These calculated values have been blurred a little, so none is exact.

If you need the electron barrier from the lower sheet into the upper for MgPSe3 on SnS, approximate r²SCAN+rVV10 with HSE06 band edges gives -0.61 eV.
For monolayer ZrSSe stacked on monolayer PdSe2, the electron barrier from the lower sheet into the upper expected from approximate r²SCAN+rVV10 with HSE06 band edges is -0.53 eV.
With exchange and correlation described by approximate r²SCAN+rVV10 with HSE06 band edges, the electron barrier from the lower sheet into the upper for monolayer BiClTe stacked on monolayer HfS3 is about -0.08 eV.
The approximate r²SCAN+rVV10 with HSE06 band edges prediction for the electron barrier from the lower sheet into the upper of BiTeBr on BiOBr is about -0.7 eV.
